# Properties predicted by machine learning for materials that may not exist (not simulated directly)

ML-HSE predicts that monoclinic Cu2Ti2GeO8(201) (C2/m, No. 12) (from the bulk band edges) has an ionization potential of 8.23 eV.